At the ML-HSE06+SOC level, an In$_x$Al$_{1-x}$Sb (x = 0.0625)/aluminum arsenide heterostructure on GaSb(001) (remark: this method failed a lab check) shows a conduction band offset of the second layer with respect to the first layer of -0.6 eV.
According to ML-HSE06+SOC, an In$_{0.1875}$Ga$_{0.8125}$As$_{0.3125}$Sb$_{0.6875}$/In$_{0.0625}$Al$_{0.6875}$Ga$_{0.25}$As$_{0.1875}$Sb$_{0.8125}$ heterostructure on GaSb(001) (remark: this method failed a lab check) has a conduction band offset of the second layer with respect to the first layer of 0.8 eV.
At the ML-HSE06+SOC level, In0.4375Al0.125Ga0.4375P/In0.75Al0.25As on In0.5Al0.5As(001) (remark: this method failed a lab check) shows a conduction band offset of the second layer with respect to the first layer of -0.4 eV.
According to ML-HSE06+SOC, an In$_x$Ga$_{1-x}$As (x = 0.375)/aluminum arsenide heterostructure on GaAs$_{0.625}$P$_{0.375}$(001) (remark: this method failed a lab check) has a conduction band offset of the second layer with respect to the first layer of 0.3 eV.
At the ML-HSE06+SOC level, a gallium arsenide/In$_{0.125}$Al$_{0.875}$As$_{0.5}$Sb$_{0.5}$ heterostructure on GaSb(110) (remark: this method failed a lab check) shows a conduction band offset of the second layer with respect to the first layer of 1.2 eV.
At the ML-HSE06+SOC level, In0.25Ga0.75As0.125Sb0.875/GaAs0.1875Sb0.8125 on InAs(001) (remark: this method failed a lab check) shows a conduction band offset of the second layer with respect to the first layer of 0.0 eV.
At the ML-HSE06+SOC level, a Zn$_x$Cd$_{1-x}$Te (x = 0.75)/In$_{0.625}$Al$_{0.375}$As$_{0.875}$Sb$_{0.125}$ heterostructure on GaSb(001) (remark: this method failed a lab check) shows a conduction band offset of the second layer with respect to the first layer of -0.9 eV.
According to ML-HSE06+SOC, a Si$_{0.46875}$Ge$_{0.5}$Sn$_{0.03125}$/Al$_x$Ga$_{1-x}$As (x = 0.4375) heterostructure on Ge(110) (remark: this method failed a lab check) has a conduction band offset of the second layer with respect to the first layer of 0.4 eV.
At the ML-HSE06+SOC level, a magnesium telluride/Hg$_x$Cd$_{1-x}$Te (x = 0.625) heterostructure on MgTe(110) (remark: this method failed a lab check) shows a conduction band offset of the second layer with respect to the first layer of -1.6 eV.
At the ML-HSE06+SOC level, In0.0625Al0.3125Ga0.625Sb/CdSe0.8125Te0.1875 on In0.375Al0.625Sb(001) (remark: this method failed a lab check) shows a conduction band offset of the second layer with respect to the first layer of -0.6 eV.
At the ML-HSE06+SOC level, a magnesium selenide/AlP$_{1-x}$Sb$_x$ (x = 0.125) heterostructure on GaAs(110) (remark: this method failed a lab check) shows a conduction band offset of the second layer with respect to the first layer of -0.3 eV.
According to ML-HSE06+SOC, an In$_x$Ga$_{1-x}$As (x = 0.8125)/In$_{0.6875}$Al$_{0.3125}$As$_{0.125}$P$_{0.875}$ heterostructure on InP(001) (remark: this method failed a lab check) has a conduction band offset of the second layer with respect to the first layer of 0.8 eV.
At the ML-HSE06+SOC level, Hg0.4375Cd0.5625S/InP on GaP0.5Sb0.5(001) (remark: this method failed a lab check) shows a conduction band offset of the second layer with respect to the first layer of 0.7 eV.
According to ML-HSE06+SOC, a Si$_{1-x}$Ge$_x$ (x = 0.5)/Si$_{0.6875}$Ge$_{0.28125}$Sn$_{0.03125}$ heterostructure on Si$_{0.71875}$Ge$_{0.28125}$(001) (remark: this method failed a lab check) has a conduction band offset of the second layer with respect to the first layer of -0.1 eV.
According to ML-HSE06+SOC, In0.6875Ga0.3125P/AlAs0.125P0.875 on AlP(001) (remark: this method failed a lab check) has a conduction band offset of the second layer with respect to the first layer of -0.3 eV.
At the ML-HSE06+SOC level, Si0.34375Ge0.65625/Si0.875Sn0.125 on InP(001) (remark: this method failed a lab check) shows a conduction band offset of the second layer with respect to the first layer of -0.1 eV.
At the ML-HSE06+SOC level, an In$_x$Ga$_{1-x}$As (x = 0.6875)/In$_{0.3125}$Al$_{0.1875}$Ga$_{0.5}$As heterostructure on GaSb(001) (remark: this method failed a lab check) shows a conduction band offset of the second layer with respect to the first layer of 0.3 eV.
At the ML-HSE06+SOC level, a GaAs$_{1-x}$Sb$_x$ (x = 0.6875)/In$_x$Al$_{1-x}$P (x = 0.1875) heterostructure on InP(110) (remark: this method failed a lab check) shows a conduction band offset of the second layer with respect to the first layer of -0.2 eV.
According to ML-HSE06+SOC, an In$_x$Al$_{1-x}$As (x = 0.9375)/cadmium selenide heterostructure on GaSb(001) (remark: this method failed a lab check) has a conduction band offset of the second layer with respect to the first layer of 0.2 eV.
At the ML-HSE06+SOC level, an In$_{0.0625}$Al$_{0.9375}$As$_{0.1875}$P$_{0.8125}$/GaAs$_{1-x}$P$_x$ (x = 0.1875) heterostructure on GaAs(001) (remark: this method failed a lab check) shows a conduction band offset of the second layer with respect to the first layer of 0.3 eV.
According to ML-HSE06+SOC, Al0.875Ga0.125Sb/GaSb on GaSb(001) (remark: this method failed a lab check) has a conduction band offset of the second layer with respect to the first layer of -0.4 eV.
According to ML-HSE06+SOC, GaAs0.625Sb0.375/In0.0625Al0.5625Ga0.375Sb on In0.8125Al0.1875As(110) (remark: this method failed a lab check) has a conduction band offset of the second layer with respect to the first layer of 0.8 eV.
At the ML-HSE06+SOC level, Si0.09375Ge0.90625/GaAs0.625P0.0625Sb0.3125 on Si0.6875Ge0.3125(001) (remark: this method failed a lab check) shows a conduction band offset of the second layer with respect to the first layer of 0.0 eV.
According to ML-HSE06+SOC, an In$_{0.4375}$Al$_{0.5625}$As$_{0.25}$Sb$_{0.75}$/Al$_x$Ga$_{1-x}$Sb (x = 0.75) heterostructure on GaSb(001) (remark: this method failed a lab check) has a conduction band offset of the second layer with respect to the first layer of 0.3 eV.